At the ML-r2SCAN+rVV10 and r2SCAN level, Li2Bi2Rh2S7 (Immm) shows a polaron binding energy for electrons of 23 meV.

According to ML-r2SCAN, CsClO2 (Cmcm) has a stiffness matrix element C33 of 35 GPa.